Estimates for ideal, clean interfaces

[estimated r2SCAN+rVV10] film of chalcopyrite CaGeN2(001) on orthorhombic Sb2Se3(100): work of interfacial separation = 0.92 J/m²
[estimated r2SCAN+rVV10] film of fcc Rh(110) on orthorhombic Sr2Si(001) (remark: this method failed a lab check: work of separation): work of interfacial separation = 2.83 J/m²
[estimated r2SCAN+rVV10] film of monoclinic MgV2O6(10-1) on cubic HfO2(111): work of interfacial separation = 1.21 J/m²
[estimated r2SCAN+rVV10] F-43m Li2AgSb(100) on Fm-3m NaBr(100): work of interfacial separation = 0.37 J/m²
[estimated r2SCAN+rVV10] film of hexagonal Ti2GaC(0001) on cubic Rb2SnCl6(111) (remark: this method failed a lab check: work of separation): work of interfacial separation = 2.49 J/m²
[estimated r2SCAN+rVV10] Ca-terminated CaZrO3(010)–Ni(111) interface (remark: this method failed a lab check: a work of adhesion's change between two substrates): work of separation (WoS) = 1.42 J/m²
[estimated r2SCAN+rVV10] Pm-3m PrCd(110) on R-3m RbErS2(0001) (remark: this method failed a lab check: work of separation): work of interfacial separation = 0.24 J/m²
[estimated r2SCAN+rVV10] film of cubic SrCl2(111) on rhombohedral RbLaSe2(0001): work of interfacial separation = 0.12 J/m²
[estimated r2SCAN+rVV10] Fm-3m Ir(100) on P-421m BaS3(101) (remark: this method failed a lab check: work of separation): work of interfacial separation = 2.28 J/m²
[estimated r2SCAN+rVV10] Ni2B(101)–Zr(0001) interface (remark: this method has passed no lab check, and failed one on pairs that react): work of separation (WoS) = 4.71 J/m²
[estimated r2SCAN+rVV10] I4/mmm Gd2BiO2(001) on Im-3m Na(100): work of interfacial separation = 1.37 J/m²
[estimated r2SCAN+rVV10] Hf(0001) on Re-ended ReB2(0001) (rhenium diboride structure) (remark: this method has passed no lab check, and failed one on pairs that react): work of separation (WoS) = 5.08 J/m²
[estimated r2SCAN+rVV10] film of tetragonal NbTe4(100) on trigonal Co2AlSi2(0001): work of interfacial separation = 0.77 J/m²
[estimated r2SCAN+rVV10] film of C15 MgCu2(111) on fcc Pt(111): work of interfacial separation = 4.41 J/m²
[estimated r2SCAN+rVV10] film of B2 VTc(110) on MAX-phase V2GaC(0001): work of interfacial separation = 5.7 J/m²
[estimated r2SCAN+rVV10] P63/mmc Ru(0001) on P-3m1 Sm2O2S(0001) (remark: this method failed a lab check: work of separation): work of interfacial separation = 1.6 J/m²